{"compound": "melt-quenched amorphous MgO-SrO-SiO2 (molar ratio 44:29:27)", "method": "ML-r²SCAN+rVV10", "remark": "a learned potential made the glass", "energy of formation ΔEf [eV/atom]": -3.1}
{"compound": "amorphous Al45La28Si27 oxide", "method": "ML-r²SCAN+rVV10", "remark": "a learned potential made the glass", "energy of formation ΔEf [eV/atom]": -3.3}
{"compound": "melt-quenched amorphous Te81Ag19", "method": "ML-r²SCAN+rVV10", "remark": "a learned potential made the glass", "energy of formation ΔEf [eV/atom]": 0.1}
{"compound": "melt-quenched amorphous Al2O3-MgO (molar ratio 65.3:34.7)", "method": "ML-r²SCAN+rVV10", "remark": "a learned potential made the glass", "energy of formation ΔEf [eV/atom]": -3.2}